According to ML-r²SCAN, Ti₃PdAl₄ (P4/mmm) has a reflectance (550 nm) of 50.6 %.